Within ML-DFT-r2SCAN, amorphous Si0.46Ta0.43Ti0.11O1.75N0.31 (remark: a learned potential made the glass) is found to have a formation energy of -2.6 eV/atom.
cubic LaMg2 (111) deposited on orthorhombic Cu2CdGeS4 (110) was studied in ML-r2SCAN+rVV10 with HSE06 band edges (remark: this method failed a lab check), where its electron barrier equals 0.4 eV.